Machine-learning estimates, not calculations

cubic ZrC(100) on D022 NbGa₃(001) was studied in ML-estimated r2SCAN+rVV10, where its interface separation energy equals 2.4 J/m2.
trigonal SrGeTeO₆(11-22) on rhombohedral RbTmO₂(10-14) was studied in ML-estimated r2SCAN+rVV10, where its interface separation energy equals 0.9 J/m2.
P2/c InNbO4(010) on Fm-3m Rb2PtCl6(100) was studied in ML-estimated r2SCAN+rVV10, where its interface separation energy equals 0.3 J/m2.
Within ML-estimated r2SCAN+rVV10, tetragonal Ti₃Ge(110) on rhombohedral ZnSnF₆(01-12) (remark: this method failed a lab check: work of separation) is found to have an interface separation energy of 2.3 J/m2.
Within ML-estimated r2SCAN+rVV10, hexagonal Ru(0001) on cubic CdTe(110) (remark: this method failed a lab check: work of separation) is found to have an interface separation energy of 1.6 J/m2.
trigonal MgO₂H₂(0001) on orthorhombic PbBr₂(001) was studied in ML-estimated r2SCAN+rVV10, where its interface separation energy equals 0.2 J/m2.
Within ML-estimated r2SCAN+rVV10, cubic YSe(100) on orthorhombic YGe₃(001) is found to have an interface separation energy of 1.6 J/m2.
hexagonal PtSn(10-10) on hexagonal Ta₂AlC(0001) was studied in ML-estimated r2SCAN+rVV10, where its interface separation energy equals 3.4 J/m2.
cubic Bi₂Sn₂O₇(110) on tetragonal MgH₂(100) was studied in ML-estimated r2SCAN+rVV10, where its interface separation energy equals 0.8 J/m2.
rhombohedral NiS(10-11) on tetragonal CuAl₂(101) was studied in ML-estimated r2SCAN+rVV10, where its interface separation energy equals 2 J/m2.
hexagonal Ru(10-10) on monoclinic Co₂Al₉(101) was studied in ML-estimated r2SCAN+rVV10, where its interface separation energy equals 4.4 J/m2.
Within ML-estimated r2SCAN+rVV10, ε-Cu₁₅Si₄(100) on tetragonal WSi₂(001) is found to have an interface separation energy of 2.9 J/m2.
tetragonal Zr₅Te₄(110) on orthorhombic Ir₂Si(100) was studied in ML-estimated r2SCAN+rVV10, where its interface separation energy equals 2.8 J/m2.
rhombohedral Ba₂BiSbO₆(10-14) on pyrite-type PtAs₂(110) was studied in ML-estimated r2SCAN+rVV10, where its interface separation energy equals 1.1 J/m2.
cubic ScAl₃(110) on orthorhombic InGaN₂(100) [wurtzite (11-20)] was studied in ML-estimated r2SCAN+rVV10 (remark: this method failed a lab check: work of separation), where its interface separation energy equals 2.4 J/m2.
orthorhombic GaO₂H(100) on monoclinic Ga₄GeO₈(001) was studied in ML-estimated r2SCAN+rVV10, where its interface separation energy equals 1 J/m2.
Ia-3 Dy2O3(110) on I23 Bi12SiO20(110) was studied in ML-estimated r2SCAN+rVV10, where its interface separation energy equals 1.5 J/m2.
hexagonal Ti₂AlC(0001) on rhombohedral NdAlO₃(0001) was studied in ML-estimated r2SCAN+rVV10 (remark: this method failed a lab check: work of separation), where its interface separation energy equals 2.4 J/m2.
Within ML-estimated r2SCAN+rVV10, the Ni(111)/β-NaFeO2-type LiGaO₂(010) interface (remark: this method failed a lab check: a work of adhesion's change between two substrates) is found to have a work of interfacial separation per unit area of 1.6 J/m2.
Within ML-estimated r2SCAN+rVV10, body-centered tetragonal In(101) on cubic CuI(111)A (remark: this method failed a lab check: work of separation) is found to have an interface separation energy of 0.5 J/m2.
Within ML-estimated r2SCAN+rVV10, cubic NiAl(110) on hexagonal Hf₃Al₃C₅(0001) is found to have an interface separation energy of 3.1 J/m2.
Within ML-estimated r2SCAN+rVV10, trigonal Ti₂O(01-11) on orthorhombic RuB₂(110) is found to have an interface separation energy of 4.1 J/m2.
Within ML-estimated r2SCAN+rVV10, Fm-3m Yb(111) on P-3m1 MgBe2N2(0001) (remark: this method failed a lab check: work of separation) is found to have an interface separation energy of 0.6 J/m2.
rhombohedral RbHoO₂(0001) on orthorhombic OsP₂(001) was studied in ML-estimated r2SCAN+rVV10, where its interface separation energy equals 0.5 J/m2.
Within ML-estimated r2SCAN+rVV10, α-BiTaO₄(010) on cubic Mg₂Sn(111) is found to have an interface separation energy of 1.3 J/m2.
tetragonal Sn(100) on tetragonal Ni₂B(211) was studied in ML-estimated r2SCAN+rVV10, where its interface separation energy equals 2.5 J/m2.
Within ML-estimated r2SCAN+rVV10, the Cu₃Au(111)/anti-anatase-type Mo₂N(101) interface (remark: this method has passed no lab check, and failed one on pairs that react) is found to have a work of interfacial separation per unit area of 2.7 J/m2.
Within ML-estimated r2SCAN+rVV10, Pnma Ni2Ge(001) on P-3m1 La2O3(0001) (remark: this method failed a lab check: work of separation) is found to have an interface separation energy of 1.4 J/m2.
fcc Au(100) on cubic NaBr(110) was studied in ML-estimated r2SCAN+rVV10 (remark: this method failed a lab check: work of separation), where its interface separation energy equals 0.5 J/m2.
P63mc ZnS(0001)A [4H polytype] on Pnma GeSe(100) was studied in ML-estimated r2SCAN+rVV10, where its interface separation energy equals 0.3 J/m2.
orthorhombic YSi(010) on tetragonal Ni₃P(110) was studied in ML-estimated r2SCAN+rVV10, where its interface separation energy equals 2.8 J/m2.
Fm-3m Rh(111) on Im-3m Na(111) was studied in ML-estimated r2SCAN+rVV10, where its interface separation energy equals 1.7 J/m2.